Estimated by a model fitted to DFT

| Formula | Space group | System | Method | Result |
|---|---|---|---|---|
| rutile GeO$_2$ | - | Fe substituting for Ge next to Si substituting for Ge | surrogate HSE06 hybrid DFT | binding energy E$_b$ (positive means attraction) for Fe$_\text{Ge}^{-}$ + Si$_\text{Ge}^{0}$ ⇌ (Fe$_\text{Ge}$-Si$_\text{Ge}$)$^{-}$ 0.1 eV |
| zincite (ZnO) | - | interstitial Cl next to interstitial Na | estimated HSE06 hybrid DFT | binding energy E$_b$ (positive means attraction) for neutral pair from neutral constituents -0.25 eV |
| cubic In$_2$O$_3$ | - | Ni substituting for In next to interstitial F | surrogate HSE06 hybrid DFT | binding energy E$_b$ (positive means attraction) for Ni$_\text{In}^{+}$ + F$_\text{i}^{0}$ ⇌ (Ni$_\text{In}$-F$_\text{i}$)$^{+}$ 0.44 eV |
| wurtzite GaN | P6$_3$mc | Al substituting for Ga next to Ti substituting for Ga | ML-estimated HSE06 hybrid DFT | binding energy E$_b$ (positive means attraction) for Al$_\text{Ga}^{0}$ + Ti$_\text{Ga}^{0}$ ⇌ (Al$_\text{Ga}$-Ti$_\text{Ga}$)$^{0}$ 0.01 eV |
| monoclinic ZrO$_2$ | P2$_1$/c | Li substituting for Zr next to Se substituting for O | estimated HSE06 hybrid DFT | binding energy E$_b$ (positive means attraction) for E$_F$ at the CBM 0.98 eV |
| beta-Ga$_2$O$_3$ | - | Mo substituting for Ga next to N substituting for O | ML-predicted HSE06 hybrid DFT | binding energy E$_b$ (positive means attraction) for Mo$_\text{Ga}^{2+}$ + N$_\text{O}^{0}$ ⇌ (Mo$_\text{Ga}$-N$_\text{O}$)$^{2+}$ 1.14 eV |
| alpha-quartz SiO$_2$ | P3$_2$21 | Ga substituting for O next to interstitial K | ML-HSE06 hybrid DFT | binding energy E$_b$ (positive means attraction) for E$_F$ at midgap 1.35 eV |
| 2H-WS$_2$ | P6$_3$/mmc | Zn substituting for W next to interstitial Li | ML-HSE06 hybrid DFT | binding energy E$_b$ (positive means attraction) for E$_F$ at the VBM 0.46 eV |
| 4H-SiC | - | B substituting for C next to interstitial F | ML-predicted HSE06 hybrid DFT | binding energy E$_b$ (positive means attraction) for E$_F$ at midgap 0.64 eV |
| wurtzite BeO | - | La substituting for Be next to interstitial H | surrogate HSE06 hybrid DFT | binding energy E$_b$ (positive means attraction) for La$_\text{Be}^{-}$ + H$_\text{i}^{-}$ ⇌ (La$_\text{Be}$-H$_\text{i}$)$^{2-}$ 0.42 eV |
| β-Si$_3$N$_4$ | - | C substituting for N next to Fe substituting for Si | ML-estimated HSE06 hybrid DFT | binding energy E$_b$ (positive means attraction) for C$_\text{N}^{-}$ + Fe$_\text{Si}^{2-}$ ⇌ (C$_\text{N}$-Fe$_\text{Si}$)$^{3-}$ -1.62 eV |
| zinc-blende CdTe | F$\bar{4}$3m | missing Cd atom next to interstitial Ni | ML-estimated HSE06 hybrid DFT | binding energy E$_b$ (positive means attraction) for V$_\text{Cd}^{0}$ + Ni$_\text{i}^{2+}$ ⇌ (V$_\text{Cd}$-Ni$_\text{i}$)$^{2+}$ 0.65 eV |
| cubic Y2O3 | Ia-3 | C on O's site next to Ca on Y's site | ML-estimated HSE06 hybrid DFT | binding energy E$_b$ (positive means attraction) for neutral pair from neutral constituents 3.22 eV |
| romarchite (SnO) | - | F substituting for O next to Re substituting for Sn | ML-estimated HSE06 hybrid DFT | binding energy E$_b$ (positive means attraction) for E$_F$ at the VBM -0.75 eV |
| anatase TiO$_2$ | - | Lu substituting for Ti next to Mg substituting for Ti | ML-predicted HSE06 hybrid DFT | binding energy E$_b$ (positive means attraction) for Lu$_\text{Ti}^{-}$ + Mg$_\text{Ti}^{2-}$ ⇌ (Lu$_\text{Ti}$-Mg$_\text{Ti}$)$^{3-}$ -0.2 eV |
| zinc-blende Si$_{0.5}$Ge$_{0.5}$ | F$\bar{4}$3m | S substituting for Ge next to Sb substituting for Si, ordered alloy | estimated HSE06 hybrid DFT | binding energy E$_b$ (positive means attraction) for S$_\text{Ge}^{0}$ + Sb$_\text{Si}^{+}$ ⇌ (S$_\text{Ge}$-Sb$_\text{Si}$)$^{+}$ 1.05 eV |
| Si2N2O | Cmc21 | Ag on Si's site next to Zn on Si's site | estimated HSE06 hybrid DFT | binding energy E$_b$ (positive means attraction) for E$_F$ at midgap -1.55 eV |
| copper oxide (Cu$_2$O) | Pn$\bar{3}$m | Ga substituting for Cu next to Na substituting for Cu | surrogate HSE06 hybrid DFT | binding energy E$_b$ (positive means attraction) for Ga$_\text{Cu}^{0}$ + Na$_\text{Cu}^{0}$ ⇌ (Ga$_\text{Cu}$-Na$_\text{Cu}$)$^{0}$ 0.08 eV |
| zinc-blende ZnS | F$\bar{4}$3m | Nb substituting for Zn next to Ta substituting for Zn | ML-HSE06 hybrid DFT | binding energy E$_b$ (positive means attraction) for Nb$_\text{Zn}^{0}$ + Ta$_\text{Zn}^{+}$ ⇌ (Nb$_\text{Zn}$-Ta$_\text{Zn}$)$^{+}$ 0.23 eV |
| diamond-cubic Ge | Fd$\bar{3}$m | Cl substitutional next to interstitial H | ML-predicted HSE06 hybrid DFT | binding energy E$_b$ (positive means attraction) for E$_F$ at the VBM 1.37 eV |
| wurtzite AlN | P6$_3$mc | Se substituting for N next to Sr substituting for Al | ML-estimated HSE06 hybrid DFT | binding energy E$_b$ (positive means attraction) for Se$_\text{N}^{0}$ + Sr$_\text{Al}^{-}$ ⇌ (Se$_\text{N}$-Sr$_\text{Al}$)$^{-}$ 0.42 eV |
| zinc-blende ZnSe | F$\bar{4}$3m | Si substituting for Se next to interstitial Be | ML-HSE06 hybrid DFT | binding energy E$_b$ (positive means attraction) for E$_F$ at midgap 2.2 eV |
| indium gallium zinc oxide (InGaZnO$_4$) | P2/m | I substituting for O next to La substituting for Zn, ordered alloy | surrogate HSE06 hybrid DFT | binding energy E$_b$ (positive means attraction) for I$_\text{O}^{2+}$ + La$_\text{Zn}^{+}$ ⇌ (I$_\text{O}$-La$_\text{Zn}$)$^{3+}$ -0.5 eV |
| θ-Al2O3 | C2/m | Li on Al's site next to Mn on Al's site | ML-predicted HSE06 hybrid DFT | binding energy E$_b$ (positive means attraction) for Li$_\text{Al}^{-}$ + Mn$_\text{Al}^{+}$ ⇌ (Li$_\text{Al}$-Mn$_\text{Al}$)$^{0}$ 1.41 eV |
| 2H-MoS$_2$ | P6$_3$/mmc | Si substituting for Mo next to interstitial O | ML-predicted HSE06 hybrid DFT | binding energy E$_b$ (positive means attraction) for Si$_\text{Mo}^{2-}$ + O$_\text{i}^{0}$ ⇌ (Si$_\text{Mo}$-O$_\text{i}$)$^{2-}$ 0.35 eV |
| monoclinic HfO$_2$ | P2$_1$/c | La substituting for Hf next to interstitial Cr | surrogate HSE06 hybrid DFT | binding energy E$_b$ (positive means attraction) for La$_\text{Hf}^{-}$ + Cr$_\text{i}^{+}$ ⇌ (La$_\text{Hf}$-Cr$_\text{i}$)$^{0}$ 0.56 eV |
| diamond cubic Si | Fd-3m | N on Si's site next to interstitial Mn | ML-HSE06 hybrid DFT | binding energy E$_b$ (positive means attraction) for N$_\text{Si}^{0}$ + Mn$_\text{i}^{+}$ ⇌ (N$_\text{Si}$-Mn$_\text{i}$)$^{+}$ 1.86 eV |
| zinc-blende InP | - | Hf substituting for In next to interstitial Fe | surrogate HSE06 hybrid DFT | binding energy E$_b$ (positive means attraction) for E$_F$ at midgap -0.17 eV |
| zinc-blende AlAs | F$\bar{4}$3m | Ta substituting for Al next to a missing As atom | ML-predicted HSE06 hybrid DFT | binding energy E$_b$ (positive means attraction) for Ta$_\text{Al}^{+}$ + V$_\text{As}^{0}$ ⇌ (Ta$_\text{Al}$-V$_\text{As}$)$^{+}$ 1.54 eV |
| ordered Hf$_{0.5}$Zr$_{0.5}$O$_2$ | Pc | Ba substituting for Hf next to a missing O atom, ordered alloy | ML-predicted HSE06 hybrid DFT | binding energy E$_b$ (positive means attraction) for Ba$_\text{Hf}^{2-}$ + V$_\text{O}^{2-}$ ⇌ (Ba$_\text{Hf}$-V$_\text{O}$)$^{4-}$ 0.35 eV |
| hexagonal La$_2$O$_3$ | P$\bar{3}$m1 | missing La atom next to interstitial Cr | ML-predicted HSE06 hybrid DFT | binding energy E$_b$ (positive means attraction) for V$_\text{La}^{3-}$ + Cr$_\text{i}^{+}$ ⇌ (V$_\text{La}$-Cr$_\text{i}$)$^{2-}$ 1.65 eV |
| rock-salt MgO | - | F substituting for O next to interstitial N | estimated HSE06 hybrid DFT | binding energy E$_b$ (positive means attraction) for F$_\text{O}^{+}$ + N$_\text{i}^{-}$ ⇌ (F$_\text{O}$-N$_\text{i}$)$^{0}$ 1.06 eV |